Formula; Space group; Case; Theory; Remark; Result
crystalline Ag3HfC4 on amorphous Al2O3; -; -; ML-r²SCAN; a learned potential made the glass; unrelaxed work of separation 1.19 J/m²
monoclinic scandium telluride (Sc₅Te₆); #12; (101) surface plane; ML-r2SCAN+rVV10; -; work function 3.66 eV
a-HfSiZrPbOx (Hf:Si:Zr:Pb = 46:28:21:5); -; -; ML-r2SCAN with HSE06's shift; "a learned potential made the glass; this method failed a lab check"; predicted Tauc gap 5.22 eV
trigonal barium neodymium oxide (BaNd₂O₆); #162; -; ML-r2SCAN+rVV10; -; mean lattice thermal conductivity with one isotope of each element at 300 K by the Boltzmann equation in r2SCAN 2.94 W/(m K)
SeS2; Pbca; -; ML-r²SCAN; -; bulk modulus 12.2 GPa
Hg dissolved in Pt at 650 K; -; -; ML-r²SCAN; -; free energy of segregation to grain boundaries -0.33 eV
Im-3m Mo(110) on P4/nmm PbBrF(001); -; -; ML-r2SCAN+rVV10 with HSE06 band edges; this method failed a lab check; electron barrier 0.48 eV
rhombohedral CoGa₂ZnAl₂S₈; #146; -; ML-r²SCAN; -; static dielectric constant 8.5
trigonal Mg-Cd-Pb compound Mg₁₄CdPb; #164; -; ML-r²SCAN; -; bulk modulus 41.5 GPa
Fe–Y–B metallic glass (50 at.% Fe, 31 at.% Y and 19 at.% B); -; -; ML-r²SCAN; a learned potential made the glass; density 5.68 g/cm³
monoclinic Al₃ZnSiN₅; #8; -; ML-r²SCAN; -; electron effective mass 0.36 electron masses
a-SrYHfZrOx (Sr:Y:Hf:Zr = 48:25:19:8); -; -; ML-r²SCAN; a learned potential made the glass; static dielectric constant 16.0
GaSb₀.₉₃₇₅As₀.₀₆₂₅/Al₀.₂₅In₀.₇₅As heterojunction on a (001) AlAs₀.₅₆₂₅Sb₀.₄₃₇₅ substrate; -; -; ML-HSE06 + spin-orbit coupling; this method failed a lab check; electron barrier from the first layer into the second -0.64 eV
orthorhombic calcium manganese selenide (Ca₂MnSe₃); #62; (100) surface plane; an ML model of the study of adsorption in HSE06+D4 (starting from r2SCAN+rVV10's structures); -; adsorption energy of O by HSE06+D4 1.05 eV
LuNbO4; I41/a; -; ML-r²SCAN; -; electronic permittivity 4.60
amorphous Si77Na13Al10 oxide; -; -; ML-r2SCAN+rVV10; a learned potential made the glass; formation energy -2.95 eV/atom
monoclinic Ti₂Tl₆O₆S; #12; -; ML-r²SCAN; -; bulk modulus 17.7 GPa
Ni8Zn3Pd3Sn10; R3m; -; ML-r²SCAN; -; bulk modulus 121 GPa
Cu3Ga2Al9; Immm; -; ML-r²SCAN; -; bulk modulus 95 GPa
Bi4PoTe4Se; Pm; (100) surface, from the bulk band edges; ML-HSE; -; ionization energy 5.02 eV
tetragonal sodium barium zinc oxide (NaBa₄ZnO₈); #119; -; ML-r²SCAN; -; formation energy -2.04 eV per atom
V₃Tc/a-Al₂O₃ stack; -; -; ML-r²SCAN; "a learned potential made the glass; this method failed a lab check"; effective work function 3.96 eV
orthorhombic La₂Si₇O₂; #71; -; ML-r²SCAN; -; mean lattice thermal conductivity with one isotope of each element at 300 K by the Boltzmann equation in r2SCAN 9.6 W/(m K)
SrO(001)–Au(001) interface; -; -; ML-r2SCAN+rVV10; this method failed a lab check; work of separation 0.91 J/m²
monoclinic KAl₃Sb₁₂Ir₁₀(001); #11; -; ML-r²SCAN; -; surface energy 0.49 J/m²
In₀.₂₅Ga₀.₇₅As₀.₁₂₅Sb₀.₈₇₅/In₀.₆₈₇₅Ga₀.₃₁₂₅As₀.₄₃₇₅Sb₀.₅₆₂₅ heterojunction on a (110) InP₀.₅₆₂₅Sb₀.₄₃₇₅ substrate; -; -; ML-HSE06 + spin-orbit coupling; this method failed a lab check; electron barrier from the first layer into the second -0.28 eV
tetragonal Fe₈YLaGe₆B₂; #139; -; ML-GGA-PBEsol; -; phonon-limited resistivity at 300 K 90 μΩ cm
a-CaAlSiOx (Ca:Al:Si = 46:31:23); -; -; ML-r²SCAN; a learned potential made the glass; static dielectric constant 9.5
cubic Co₂MnSn(100)/cubic SiC₂N₄(100) stack; -; -; ML-r2SCAN+rVV10 with HSE06 band edges; this method failed a lab check; electron barrier 3.13 eV
tetragonal Zn₃P₂(001) on a cubic LiF(100) substrate; -; -; ML-r2SCAN+rVV10 with HSE06 band edges; -; valence offset (film less substrate) 6.42 eV
tetragonal double perovskite NbFeSr₂O₆(101); -; from the bulk band edges; ML-r²SCAN; -; ionization energy 4.61 eV
cubic KCs₂AsCl₆; #225; -; ML-r2SCAN+rVV10; -; shear modulus 10.8 GPa